Estimates, from a fitted model

Columns: ML-estimated bulk modulus [GPa]; ML-estimated formation enthalpy per atom [eV per atom]; ML-estimated highest optical phonon frequency [THz]
Mn85Sn15 is 90 -0.03 8.05
SrHfTiInC3 is 110 -0.52 21.8
BaNi1.85Co0.15As2 is 67 -0.71 7.37
NbCo is 220 -0.18 8.54
Sr0.3Ba2.7BP3O12 (No. 73) is 71 -3.1 37.8
MgBr2SO5 is 20 -1.3 36.9
CrAs4 is 80 -0.15 9.28
CrSCl is 20 -1.2 11.8
CeWGe (No. 194) is 90 -0.51 7.75
Zn0.87Cr2Ni0.13O4 is 210 -2.3 20.4
HfC2O5 is 52 -2.1 54.5
SrPd3Se4 (Pm-3) is 90 -0.8 6.82
GdCoO3 is 180 -2.6 20.1
TiCuO3 is 90 -2.3 23.3
Hf3AlCN is 190 -1.2 18.9
Hg0.86Fe0.14Se is 48 -0.26 6.77